Estimated by a model fitted to DFT

Within ML-predicted r²SCAN+rVV10, Ti3InN(100) on top of Cr2AlC(0001) is found to have a work of separation W_sep of 4.45 J/m^2.